# Neural-network predictions for real and hypothetical materials

We ran an ML model of a dielectric-dependent hybrid + spin-orbit coupling on the BaTiO3/BaSnxGe1−xO3 (x = 0.5) heterojunction grown on SrHfO3(001) (remark: this method failed a lab check) and found that its hole barrier from the first layer into the second is 0.38 eV. We ran an ML model of a dielectric-dependent hybrid + spin-orbit coupling on the KTaxSb1−xO3 (x = 0.25)/BaSnO3 heterojunction grown on KTa0.75Sb0.25O3(001) (remark: this method failed a lab check) and found that its hole barrier from the first layer into the second is 0.02 eV. We ran an ML model of a dielectric-dependent hybrid + spin-orbit coupling on the KxNa1−xNbO3 (x = 0.5)/NaTaO3 heterojunction grown on YGa0.25Lu0.75O3(001) (remark: this method failed a lab check) and found that its hole barrier from the first layer into the second is 0.27 eV. When the β-Al0.25In0.5Ga1.25O3/β-AlxIn1−xGaO3 (x = 0.75) heterojunction grown on β-Al0.5In0.25Ga1.25O3(001) is calculated with an ML model of a dielectric-dependent hybrid + spin-orbit coupling (remark: this method failed a lab check), the hole barrier from the first layer into the second is 0.20 eV. When the Ba0.5Pb0.5Hf0.75Ti0.25O3/BaHfxGe1−xO3 (x = 0.25) heterojunction grown on LaSc0.5In0.5O3(001) is calculated with an ML model of a dielectric-dependent hybrid + spin-orbit coupling (remark: this method failed a lab check), the hole barrier from the first layer into the second is 0.52 eV. When the β-Ga2O3/β-(AlxGa1−x)2O3 (x = 0.75) heterojunction grown on β-In0.5Ga1.5O3(010) is calculated with an ML model of a dielectric-dependent hybrid + spin-orbit coupling (remark: this method failed a lab check), the hole barrier from the first layer into the second is 0.18 eV. When Ba0.5Pb0.5HfO3/PbTiO3 on LaScO3(001) is calculated with an ML model of a dielectric-dependent hybrid + spin-orbit coupling (remark: this method failed a lab check), the hole barrier from the first layer into the second is -0.53 eV. When the BaSnO3/BaHfxSn1−xO3 (x = 0.5) heterojunction grown on NaTaO3(001) is calculated with an ML model of a dielectric-dependent hybrid + spin-orbit coupling (remark: this method failed a lab check), the hole barrier from the first layer into the second is -0.18 eV.